Sn2Ca2SrF15 in Cc, #9 was studied in ML-r2SCAN shifted to the HSE06 gap, where its E_onset (direct absorption, α = 10/μm) equals 4.53 eV.

Within ML-r2SCAN+rVV10, Pt(111) on Si2N2O(110) (sinoite structure) (remark: this method failed a lab check) is found to have a work of adhesion Wad (at most 2γ_metal) of 1.93 J/m^2.